Machine-learning estimates, not calculations

Within surrogate HSE06, the complex formed by an Ag atom occupying a Ga lattice site and a S atom occupying an O lattice site in monoclinic gallium(III) oxide is found to have a binding energy (positive if they attract) (Ag_Ga(0) + S_O(0) → Ag_Ga–S_O(0)) of 2.01 eV.
Within ML-HSE06, the complex formed by a Cd atom occupying a Hf lattice site and a H interstitial in polar orthorhombic hafnia (Pca2$_1$, #29) is found to have a binding energy (positive if they attract) (Cd_Hf(+1) + H_i(+1) → Cd_Hf–H_i(+2)) of 0.27 eV.
Within surrogate HSE06, C on Si's site next to Mn on C's site in 3C-SiC (F-43m) is found to have a binding energy (positive if they attract) (Fermi level at the conduction band's bottom) of 2.24 eV.
Within surrogate HSE06, Ti on Hf's site next to Zn on Zr's site in HfZrO4 (Pc) (an ordered alloy) is found to have a binding energy (positive if they attract) (Ti_Hf(+1) + Zn_Zr(+1) → Ti_Hf–Zn_Zr(+2)) of 0.33 eV.
The complex formed by a C atom occupying an As lattice site and a W atom occupying a Ga lattice site in cubic gallium(III) arsenide was studied in ML-HSE06, where its binding energy (positive if they attract) (C_As(-1) + W_Ga(0) → C_As–W_Ga(-1)) equals 0.12 eV.
Within ML-predicted HSE06, the complex formed by an Ag atom occupying a Mg lattice site and a Zn atom occupying a Mg lattice site in rocksalt magnesia is found to have a binding energy (positive if they attract) (Fermi level at the valence band's top) of -0.31 eV.
Within ML-estimated HSE06, the complex formed by an Ag atom occupying an Al lattice site and an Ag atom occupying an Al lattice site in wurtzite aluminum nitride (P6$_3$mc, #186) is found to have a binding energy (positive if they attract) (Ag_Al(0) + Ag_Al(0) → Ag_Al–Ag_Al(0)) of 0.51 eV.
The complex formed by a F interstitial and a H interstitial in diamond cubic silicon was studied in surrogate HSE06, where its binding energy (positive if they attract) (F_i(+1) + H_i(-1) → F_i–H_i(0)) equals 1.57 eV.